{"compound": "tetragonal Ho-Mn compound Ho5Mn3", "space_group": "No. 140", "method": "ML-r2SCAN", "reflectance (550 nm) [%]": 52.5}
{"compound": "CaCu5Ga2", "space_group": "Immm", "method": "ML-r2SCAN", "reflectance (550 nm) [%]": 76.6}
{"compound": "tetragonal Pt-Ga compound PtGa", "space_group": "No. 79", "method": "ML-r2SCAN", "reflectance (550 nm) [%]": 52.0}
{"compound": "tetragonal Mg-Pd compound Mg2Pd", "space_group": "No. 140", "method": "ML-r2SCAN", "reflectance (550 nm) [%]": 69.7}
{"compound": "monoclinic Ce-Ni-V compound Ce5Ni2V5", "space_group": "No. 12", "method": "ML-r2SCAN", "reflectance (550 nm) [%]": 59.6}
{"compound": "Er6Cu2Al", "space_group": "Immm", "method": "ML-r2SCAN", "reflectance (550 nm) [%]": 56.2}
{"compound": "tetragonal Pd-Ga-In compound Pd3GaIn2", "space_group": "No. 123", "method": "ML-r2SCAN", "reflectance (550 nm) [%]": 48.2}
{"compound": "SrRu2Ga2V", "space_group": "P4/mmm", "method": "ML-r2SCAN", "reflectance (550 nm) [%]": 49.7}
{"compound": "orthorhombic Sc-Ni-Ga compound Sc2Ni2Ga", "space_group": "No. 65", "method": "ML-r2SCAN", "reflectance (550 nm) [%]": 51.6}
{"compound": "Ba2AlAgSn4Rh5", "space_group": "C2/m", "method": "ML-r2SCAN", "reflectance (550 nm) [%]": 50.5}
{"compound": "tetragonal Th-Au-Al compound ThAu2Al2", "space_group": "No. 129", "method": "ML-r2SCAN", "reflectance (550 nm) [%]": 52.9}
{"compound": "Pd3NbCo", "space_group": "C2/m", "method": "ML-r2SCAN", "reflectance (550 nm) [%]": 58.5}